Neural-network predictions (not simulated directly)

When TbGe2IrPd2Se5S4 [P-1] is calculated with ML-r²SCAN+rVV10, the formation enthalpy is -0.7 eV atom⁻¹. We ran ML-r²SCAN on BaZn5Si2Ni2Rh [C2/m, no. 12] and found that its formation enthalpy is -0.4 eV atom⁻¹.